SiAs4Se8 (#216), In_As center; ML-r2SCAN+rVV10 with HSE06 band edges (remark: further charges may be stable); E(+1/0) - E_VBM: 0.36 eV
Sr3Mg2P4 (strontium magnesium phosphide) (#32), Mg_Sr center; ML-r2SCAN with HSE06 band edges (remark: further charges may be stable); E(+1/0) - E_VBM: 0.01 eV
zirconia (ZrO2) (#29), Cl_O center; ML-HSE06 (remark: further charges may be stable); E(+1/0) - E_VBM: 4.96 eV
Bi3Ga5O12 (bismuth gallium oxide) (#230), Cl_O center; ML-HSE06 (remark: further charges may be stable); E(+1/0) - E_VBM: 3.55 eV